Estimates from a network trained on simulations for materials that may not exist (not first-principles results).

At the ML-HSE level, Rb2Mo3O10 (space group C2/c) shows an optical refractive index of 1.7.
According to ML-r²SCAN, Zn13Cu2O10F10 (space group C2) has an optical refractive index of 1.9.